These calculated values have been blurred a little, so none is exact

The N-H pair (N<sub>Te</sub>–H<sub>i</sub>) in zinc telluride in F-43m was studied in approximate HSE06 (remark: the host may rearrange around N_Te–H_i(-2)), where its binding energy (positive if they attract) (N_Te(-1) + H_i(-1) → N_Te–H_i(-2)) equals 0.42 eV. The N-N pair (N<sub>O</sub>–N<sub>O</sub>) in o-hafnium(IV) oxide in Pca2<sub>1</sub> was studied in approximate HSE06, where its binding energy (positive if they attract) (Fermi level at the conduction band's bottom) equals -0.02 eV. Within approximate HSE06, the C-Cl pair (C<sub>O</sub>–Cl<sub>O</sub>) in α-aluminum(III) oxide in R-3c (remark: C_O–Cl_O(-1) has rearranged away from the named sites) is found to have a binding energy (positive if they attract) (C_O(-2) + Cl_O(+1) → C_O–Cl_O(-1)) of 2.1 eV. Within approximate HSE06, Be on Ga's site next to Hf on Ga's site in beta-Ga2O3 in C2/m is found to have a binding energy (positive if they attract) (Be_Ga(-1) + Hf_Ga(+1) → Be_Ga–Hf_Ga(0)) of 0.47 eV. Within approximate HSE06, the S-Zn pair (S<sub>N</sub>–Zn<sub>Al</sub>) in 2H-aluminium nitride is found to have a binding energy (positive if they attract) (S_N(+1) + Zn_Al(-1) → S_N–Zn_Al(0)) of 1.42 eV. The vacancy-H pair (V<sub>Zn</sub>–H<sub>i</sub>) in indium gallium zinc oxide in P2/m (an ordered alloy) was studied in approximate HSE06 (remark: the host may rearrange around v_Zn–H_i(+1); the host may rearrange around v_Zn(0)), where its binding energy (positive if they attract) (v_Zn(0) + H_i(+1) → v_Zn–H_i(+1)) equals 1.87 eV. Within approximate HSE06, the vacancy-H pair (V<sub>Hf</sub>–H<sub>i</sub>) in hafnium(IV) silicate in I4<sub>1</sub>/amd (remark: the host may rearrange around v_Hf–H_i(+1)) is found to have a binding energy (positive if they attract) (v_Hf(0) + H_i(+1) → v_Hf–H_i(+1)) of 2.12 eV. Within approximate HSE06, Mg on Si's site next to interstitial H in 4H-SiC in P63mc is found to have a binding energy (positive if they attract) (Mg_Si(0) + H_i(+1) → Mg_Si–H_i(+1)) of 1.17 eV. The N-Ta pair (N<sub>O</sub>–Ta<sub>Hf</sub>) in ordered Hf<sub>0.5</sub>Zr<sub>0.5</sub>O<sub>2</sub> in Pc (an ordered alloy) was studied in approximate HSE06, where its binding energy (positive if they attract) (N_O(+2) + Ta_Hf(+1) → N_O–Ta_Hf(+3)) equals -0.6 eV. The Si-vacancy pair (Si<sub>In</sub>–V<sub>In</sub>) in cubic diindium trioxide was studied in approximate HSE06 (remark: the host may rearrange around Si_In–v_In(+3); v_In(+2) can rearrange into a lower defect; the host may rearrange around v_In(+2)), where its binding energy (positive if they attract) (Si_In(+1) + v_In(+2) → Si_In–v_In(+3)) equals 1.04 eV. Within approximate HSE06, the Ge-H pair (Ge<sub>Si</sub>–H<sub>i</sub>) in β-trisilicon tetranitride (remark: some electrons of Ge_Si–H_i(-3) may be the host's own) is found to have a binding energy (positive if they attract) (Fermi level at the conduction band's bottom) of -1.05 eV. Al on Sc's site next to Mg on Sc's site in cubic Sc2O3 in Ia-3 was studied in approximate HSE06 (remark: the host may rearrange around Al_Sc–Mg_Sc(+1); the host may rearrange around Mg_Sc(+1)), where its binding energy (positive if they attract) (Al_Sc(0) + Mg_Sc(+1) → Al_Sc–Mg_Sc(+1)) equals 0.4 eV. Within approximate HSE06, the Ge-Mn pair (Ge<sub>Ga</sub>–Mn<sub>Ga</sub>) in alpha-gallium mononitride is found to have a binding energy (positive if they attract) (Fermi level at the valence band's top) of -0.92 eV. The Ga-Hf pair (Ga<sub>Zr</sub>–Hf<sub>Zr</sub>) in monoclinic zirconium(IV) oxide was studied in approximate HSE06 (remark: the host may rearrange around Ga_Zr–Hf_Zr(+1); the host may rearrange around Ga_Zr(+1)), where its binding energy (positive if they attract) (Ga_Zr(+1) + Hf_Zr(0) → Ga_Zr–Hf_Zr(+1)) equals 0.59 eV. Nb on W's site next to P on Se's site in 2H-WSe2 in P63/mmc was studied in approximate HSE06, where its binding energy (positive if they attract) (Nb_W(-1) + P_Se(0) → Nb_W–P_Se(-1)) equals -0.69 eV. Within approximate HSE06, the F-vacancy pair (F<sub>Te</sub>–V<sub>Cd</sub>) in cubic cadmium(II) telluride is found to have a binding energy (positive if they attract) (Fermi level at the valence band's top) of 0.74 eV. Within approximate HSE06, La on Zr's site next to a vacancy of O in ZrSiO4 in I41/amd is found to have a binding energy (positive if they attract) (La_Zr(0) + v_O(+2) → La_Zr–v_O(+2)) of 0.84 eV. Within approximate HSE06, F on O's site next to Mg on Ti's site in tetragonal SrTiO3 in I4/mcm (remark: sensitive to the host's soft mode; the perfect host can distort, which the reference lacks) is found to have a binding energy (positive if they attract) (F_O(+1) + Mg_Ti(-2) → F_O–Mg_Ti(-1)) of 0.44 eV. Cu on Zn's site next to interstitial Zn in wurtzite ZnO in P63mc was studied in approximate HSE06 (remark: Cu_Zn–Zn_i(+2) has rearranged away from the named sites), where its binding energy (positive if they attract) (Cu_Zn(0) + Zn_i(+2) → Cu_Zn–Zn_i(+2)) equals 0.39 eV. C on As's site next to a vacancy of B in cubic BAs in F-43m was studied in approximate HSE06, where its binding energy (positive if they attract) (C_As(-1) + v_B(-1) → C_As–v_B(-2)) equals 0.15 eV. Within approximate HSE06, the Zn-Li pair (Zn<sub>Ga</sub>–Li<sub>i</sub>) in zinc blende gallium monoarsenide is found to have a binding energy (positive if they attract) (Zn_Ga(-1) + Li_i(+1) → Zn_Ga–Li_i(0)) of 0.46 eV. C on B's site next to Mg on B's site in h-BN in P63/mmc was studied in approximate HSE06, where its binding energy (positive if they attract) (C_B(+1) + Mg_B(-1) → C_B–Mg_B(0)) equals 2.14 eV. N on P's site next to interstitial H in zinc-blende InP in F-43m was studied in approximate HSE06, where its binding energy (positive if they attract) (Fermi level at the valence band's top) equals 1.31 eV. Within approximate HSE06, the Ga-Zn pair (Ga<sub>Sn</sub>–Zn<sub>Sn</sub>) in rutile tin(IV) oxide in P4<sub>2</sub>/mnm is found to have a binding energy (positive if they attract) (Ga_Sn(-1) + Zn_Sn(-2) → Ga_Sn–Zn_Sn(-3)) of -0.58 eV. Within approximate HSE06, a vacancy of O next to interstitial H in wurtzite BeO in P63mc is found to have a binding energy (positive if they attract) (v_O(-2) + H_i(-1) → v_O–H_i(-3)) of 0.79 eV.